formula	space group	theory	remark	net magnetization [Bohr magnetons per atom]
YNbSi3	P6_3/mmc	ML-DFT (PBEsol)	-	0.000
U3Nb2Sn2Ge	I4/m	ML-DFT (r2SCAN)	-	0.001
Zr2Ga3	Pmmn	ML-DFT (r2SCAN)	-	0.000
NdZn3Al	I4mm	ML-DFT (PBEsol)	4f moments left out	0.000
KCeS2	R-3m	ML-r2SCAN+rVV10	-	0.200
Ca5In3O	I4/mcm	ML-hybrid DFT (HSE06)	-	0.001
ScTaCo2Sb2	Pmn2_1	ML-DFT (r2SCAN)	-	0.000
UMo2Cl3O7	C2	ML-r2SCAN+U	-	0.003
CaMnV2N4O16	Pm	ML-DFT (r2SCAN)	-	0.110
Ta3V4	I4/mmm	ML-DFT (r2SCAN)	-	0.000
KLi2Ta3Se9	P-4m2	ML-r2SCAN+rVV10	-	0.000
ScVN	Pbca	ML-DFT (r2SCAN)	-	0.000